Rb2TiBr4F2 in I4/mmm
functional: ML-r2SCAN+rVV10
hole effective mass m$_{h}$*: 1.23 m_0

Sr(NH3)2I2 in C2/m
functional: ML-r2SCAN+rVV10
hole effective mass m$_{h}$*: 1.54 m_0

Mg$_{3}$Zn$_{2}$Cr$_{2}$Te$_{3}$O$_{20}$ in Pm
functional: ML-r2SCAN meta-GGA
hole effective mass m$_{h}$*: 5.1 m_0

K$_{2}$UTiO$_{6}$ in Fm-3m
functional: ML-r2SCAN meta-GGA
hole effective mass m$_{h}$*: 1.85 m_0